Ga5Zn2Sr5 (space group C2/m, monoclinic) | ML-DFT (r2SCAN) | Drude plasma energy ħΩ_p 3.08 eV
PtZn5MgBa (space group I4/mmm, tetragonal) | ML-DFT (r2SCAN) | average linear thermal expansivity at T = 300 K 18.7 10⁻⁶/K
La4Ge3 (space group I-43d, cubic), (332) surface plane | ML-DFT (r2SCAN) | surface energy σ 1.00 J/m2
BaCu2O2 (001) on a zinc selenide (110) substrate | ML-r²SCAN+rVV10 with HSE06 band edges | valence band discontinuity ΔEv (positive if higher in BaCu2O2) 0.67 eV
ZnPdNd (space group Pnma, orthorhombic) | ML-DFT (r2SCAN) | Drude plasma energy ħΩ_p 3.74 eV
non-crystalline Ga0.62Ge0.26P0.07Zr0.05O1.725 | ML-r²SCAN with HSE06's shift (remark: a learned potential made the glass; this method failed a lab check) | estimated optical band gap (Tauc) 4.04 eV
WLiAsO6 (space group P4_2nm, tetragonal), Li–W exchange defect, charge: 0 | ML-DFT (r2SCAN) | ΔE for site exchange of a nearby atom pair 3.40 eV
Cu2GeP4Se3S7 (space group Pmc2_1, orthorhombic) | ML-HSEsol | electronic contribution to the dielectric constant 6.51
Ga4Mg6Ba (space group P-6m2, hexagonal) | ML-DFT (r2SCAN) | bulk resistivity at room temperature 28.4 μΩ-cm
La2MnAs3Rh4 (space group C2/m, monoclinic), (001) surface plane | ML-r²SCAN+rVV10 | work function Φ 3.06 eV
Al7Ta (space group Im-3m, cubic), Ta–Al exchange defect, charge: 0 | ML-DFT (r2SCAN) | ΔE for site exchange of a nearby atom pair 1.62 eV
CeGe7O16 (space group P1), Ce migration by the vacancy mechanism, charge: 2, path: the easiest | ML-r²SCAN on a learned potential's paths | diffusion energy barrier 2.48 eV
Co on InAlP2(001) | ML-DFT (r2SCAN) | interfacial energy per unit area (γ_int) 1.30 J/m2
trisilicon tetranitride (space group Fd-3m, cubic) | ML-hybrid DFT (HSE06) | electronic contribution to the dielectric constant 4.84
VY4S2O14 (space group P-1, triclinic), T = 300 K | ML-r²SCAN+U | lattice thermal conductivity κ_pure of isotopically pure material 3.06 W/mK
Na4AlSi3BOs2O16 (space group I4_1/acd, tetragonal) | ML-DD-r²SCANH with spin-orbit coupling | estimated energy gap 3.67 eV
La6Mg5Ag (space group P4/mmm) | ML-DFT (r2SCAN) | Drude plasma energy ħΩ_p 2.77 eV
Si4Sb2S7 (space group P1, triclinic) | ML-hybrid DFT (HSE06) | electronic contribution to the dielectric constant 6.10
TlIn2Br3 (space group I4/mmm) | ML-r²SCAN+rVV10 | electron band mass 0.32 m0
MgIr2 on H-terminated diamond(110) | ML-r²SCAN with HSE06 band edges (remark: this method failed a lab check) | ΦBn 4.65 eV
amorphous Si75P13Mo7B5 oxide | ML-r²SCAN+rVV10 (remark: a learned potential made the glass) | modulus of elasticity in tension 59 GPa
Tl6CdBr8 (space group Fm-3m) | ML-hybrid DFT (HSE06) | estimated energy gap 2.86 eV
a-La0.7Ga0.3O1.5–gallium nitride interface | ML-r²SCAN with hybrid band edges (remark: a learned potential made the glass; this method failed a lab check) | conduction band discontinuity (La0.7Ga0.3O1.5 relative to GaN) 1.56 eV
SnCr3Se2 (space group Immm, orthorhombic) | ML-DFT (r2SCAN) | r2SCAN plasma frequency 2.87 eV
tungsten (110)–lithium niobate (11−20) (lithium niobate structure) interface | ML-r²SCAN+rVV10 (remark: this method failed a lab check) | interface separation energy 2.18 J/m2
magnesium ditantalate (space group P-3m1, trigonal), O vacancy migration, ion charge: -2, path: the easiest | ML-HSE06 on a learned potential's paths | diffusion energy barrier 0.97 eV
Mo2MgHf2 (space group R-3m, rhombohedral), (11-20) surface plane | ML-DFT (r2SCAN) | Ead of O using r²SCAN -3.15 eV
LiAsSe2 (space group Cc), N on As's site, in the growth that favours it most | ML-r²SCAN with HSE06 band edges (remark: further charges may be stable) | defect formation energy at mid-gap 2.33 eV
F in Rh at 400 K | ML-DFT (r2SCAN) | GB segregation free energy -1.45 eV
non-crystalline In0.31Ge0.31Sn0.22Zn0.16O1.685 | ML-r²SCAN+rVV10 (remark: a learned potential made the glass) | modulus of elasticity in tension 99 GPa
non-crystalline Si0.96Y0.04O1.98 | ML-DFT (r2SCAN) (remark: a learned potential made the glass) | estimated energy gap including band tails 5.22 eV